Learned estimates of DFT results for possibly hypothetical materials (not calculations):

We ran ML-r2SCAN+rVV10 with HSE06 band edges on a cubic TiIr3(110)/tetragonal copper tungsten sulfide (001) Schottky contact (remark: this method failed a lab check) and found that its n-SBH is 0.77 eV.
When P6/mmm BaAg5(0001) on P3121 AlPO4(10-10), fit 2 is calculated with ML-r2SCAN+rVV10 with HSE06 band edges (remark: this method failed a lab check), the n-SBH is 1.02 eV.
When a cubic ScRh3(100)/orthorhombic calcium scandate (001) Schottky contact is calculated with ML-r2SCAN+rVV10 with HSE06 band edges (remark: this method failed a lab check), the n-SBH is 1.61 eV.
When a hexagonal tungsten mononitride (0001)/cubic nickel oxide (100) Schottky contact is calculated with ML-r2SCAN+rVV10 with HSE06 band edges (remark: this method failed a lab check), the n-SBH is 2.23 eV.
We ran ML-r2SCAN+rVV10 with HSE06 band edges on a cubic neodymium monotelluride (100)/monoclinic yttrium orthosilicate (20-1) Schottky contact (remark: this method failed a lab check; 4f levels left out) and found that its n-SBH is 1.48 eV.
When Fm-3m Pt(100) on P21/c TiO2(111), fit 2 is calculated with ML-r2SCAN+rVV10 with HSE06 band edges (remark: this method failed a lab check), the n-SBH is 0.95 eV.
When Fm-3m Pt(111) on P-3m1 Sm2O2Se(01-11) is calculated with ML-r2SCAN+rVV10 with HSE06 band edges (remark: this method failed a lab check; 4f levels left out), the n-SBH is 1.87 eV.
When a cubic palladium(111)/rhombohedral strontium cyanamide (01-12) Schottky contact is calculated with ML-r2SCAN+rVV10 with HSE06 band edges (remark: this method failed a lab check), the n-SBH is 2.57 eV.